orthorhombic NaO₄PuRb [Cmcm] / ML-r²SCAN / ΔE to next VB (same spin): 0.38 eV
triclinic F₄MnN₂ [P1̄] / ML-r2SCAN+U+rVV10 / ΔE to next VB (same spin): 0.26 eV
V3Bi(AsO4)6 [P1] / ML-r²SCAN / ΔE to next VB (same spin): 0.04 eV
orthorhombic MnP₂Sr₂ [Ibam] / ML-r²SCAN / ΔE to next VB (same spin): 0.00 eV
orthorhombic CaHfMnO₁₀Si₃ [Pmm2] / ML-r2SCAN+U / ΔE to next VB (same spin): 0.01 eV
triclinic LiNO₆Pu [P1̄] / ML-r²SCAN / ΔE to next VB (same spin): 0.04 eV
rhombohedral Co₃Fe₃O₃₂Re₂S₈ [R3̄] / ML-r2SCAN+U / ΔE to next VB (same spin): 0.03 eV
monoclinic F₂Ge₆H₄MnN₂ [Pm] / ML-r2SCAN+rVV10 / ΔE to next VB (same spin): 0.16 eV
tetragonal AgBaF₆Fe [P4₂nm] / ML-r2SCAN+U / ΔE to next VB (same spin): 0.00 eV
monoclinic Na₅NpSe₅ [C2/m] / ML-r²SCAN / ΔE to next VB (same spin): 0.06 eV
monoclinic O₆Sr₂TiV [C2/m] / ML-r2SCAN+U / ΔE to next VB (same spin): 1.27 eV
rhombohedral HgNiO₈Pt₃ [R3̄m] / ML-r2SCAN+U / ΔE to next VB (same spin): 0.05 eV